{"formula": "KTiAsO", "sg": "P63mc", "xc": "ML-r²SCAN", "phonon free energy at 50 K [meV per atom]": 42.3}